* Cu₂OsO₂(P₂O₇) (Pmmn, No. 59): ML-DFT (r2SCAN) hole mass 3.9 m0
* FrPuNi2F12 (P21): ML-r²SCAN+U hole mass 12.7 m0
* HgGa2Si2Se2 (R-3m): ML-DFT (r2SCAN) hole mass 0.45 m0
* Ba₁₃Ge₈Si₆As₂₂ (P1̄, No. 2): ML-r²SCAN+rVV10 hole mass 2.12 m0
* C₉H₉ClO₃ (P2₁, No. 4): ML-r²SCAN+rVV10 hole mass 8.0 m0
* Ca₄H₆O (P4₂/nmc, No. 137): ML-DFT (r2SCAN) hole mass 2.86 m0
* calcium iron tin selenide (Ca₂Fe₄Sn₃Se₁₀) (I4̄2m, No. 121): ML-DFT (r2SCAN) hole mass 4.7 m0
* Sr3B2O6 (P4/mmm): ML-r²SCAN+rVV10, averaged at 300 K mean hole effective mass m_h* 1.60 m0